Rough figures, taken from calculations and perturbed at random

approximate HSE06 gives the nearest-neighbour pair of the B_Si substitutional defect and Al at a site normally held by Si in zinc-blende SiC a complex binding energy with E_F at mid-gap of -0.44 eV.

approximate HSE06 predicts that the Ta_Hf substitutional defect paired with a single Sc atom replacing Hf at nearest-neighbour distance in polar orthorhombic HfO2 has a stabilization energy of the pair in Sc_Hf(-1) + Ta_Hf(+1) → Sc_Hf–Ta_Hf(0) of 0.31 eV.

approximate HSE06 predicts that a complex of Cd at a Ga site and substitutional O on the N sublattice in wurtzite GaN has a binding energy (positive if they attract) (between neutral defects) of 3.69 eV.

approximate HSE06 gives La on Zr's site next to W on Hf's site in HfZrO4 (space group Pc) (an ordered alloy) a pair binding energy at total charge +1 of 0.62 eV.